Estimated by a model fitted to DFT

[ML-estimated HSE] bixbyite In2O3 (Ia-3), Mg on In's site next to interstitial Li: binding energy (positive if they attract) (between neutral defects) = 2.49 eV
[ML-HSE] o-HfO2 (Pca21, No. 29), Zr(Hf)–Lu(Hf): binding energy (positive if they attract) (Lu_Hf(-1) + Zr_Hf(0) → Lu_Hf–Zr_Hf(-1)) = 0 eV